Estimated by a model fitted to DFT

Cs2P3(001) on HgCdO2(11-1) by ML-predicted r2SCAN+rVV10 → work of interfacial separation 0.47 J/m2
Ta2C(0001) on YRh2(111) by ML-predicted r2SCAN+rVV10 → work of interfacial separation 4.04 J/m2
Te(10-10) on LuNiSb(100) by ML-predicted r2SCAN+rVV10 → work of interfacial separation 1.5 J/m2
P4/mcc TaTe4(100) on P4/mmm BaNb4O6(001) by ML-predicted r2SCAN+rVV10 → work of interfacial separation 0.84 J/m2
NbGa3(001) on Ag(110) by ML-predicted r2SCAN+rVV10 → work of interfacial separation 2.02 J/m2
R-3m MoB2(10-14) on I4/mcm Ta2Si(101) by ML-predicted r2SCAN+rVV10 → work of interfacial separation 4.31 J/m2
Sn(110) on LaMg3(111) by ML-predicted r2SCAN+rVV10 → work of interfacial separation 2.19 J/m2
Zr(10-10) on Sr2NI(0001) by ML-predicted r2SCAN+rVV10 (remark: this method failed a lab check: work of separation) → work of interfacial separation 0.69 J/m2
NbB(010) on CaTi2O4(010) by ML-predicted r2SCAN+rVV10 → work of interfacial separation 3.99 J/m2
HfRu(100) on AgCu2PS4(110) by ML-predicted r2SCAN+rVV10 (remark: this method failed a lab check: work of separation) → work of interfacial separation 2.86 J/m2
BaSnO3(100) on Ca4P2O(001) by ML-predicted r2SCAN+rVV10 → work of interfacial separation 1.74 J/m2
Ca(111)/δ-MoN-type MoN(10−11) interface by ML-predicted r2SCAN+rVV10 (remark: this method has passed no lab check, and failed one on pairs that react) → work of separation (WoS) 2.66 J/m2